Estimates, from a fitted model

For each compound: ML-estimated thermal conductivity [W/(m K)]; ML-estimated formation enthalpy [eV/atom]; ML-estimated Debye temperature [K]
OSbSe₂Y (P4/nmm, no. 129) 1.70, -1.73, 223
Ga₁₀S₁₁Se₈Si₂ 1.32, -0.87, 268
YMg2Ag2 36.1, -0.26, 230
AlN₂O₇PSm₄ 1.82, -3.17, 432
BaSb 1.44, -1.13, 177
Ag₅CsS₃ 0.228, -0.39, 164
In₂Ru 4.33, -0.15, 315
CaCuIn 40.6, -0.33, 263
LaO₂ (R3m, no. 160) 5.6, -3.29, 405
FePrSe₃ 1.08, -1.29, 231
Bi₄Ga₂Sn 8.5, -0.07, 134
RbSe (I4/mcm, no. 140) 0.87, -1.09, 147
Al0.62Nb3.38 12.2, -0.14, 307
Cd₀.₁₈Hg₀.₈₂Te 0.92, -0.21, 140
Mg₂Ge₀.₅₅Si₀.₄₅ 4.03, -0.31, 515
Ca₂O₈PdSn₂ 3.22, -2.14, 437
Al₀.₆Ga₀.₄N₀.₉₂₄O₀.₁₄Pr₃ 13.1, -0.99, 279
Ba₀.₈₂Sr₀.₁₈SnO₃ 4.74, -2.59, 516
Tl0.94Mo2.91Ta0.09Se3 (P63/m) 1.38, -0.49, 186
Zr₀.₇Cd₀.₃O₂ 3.35, -3.13, 462
Li₂Se₃Si 2.29, -1.03, 243
Co₃Sb₄Zr₃ 6.1, -0.70, 370
Fe₃GaS₆ 4.02, -0.64, 338
Mg3P 19.8, -0.45, 452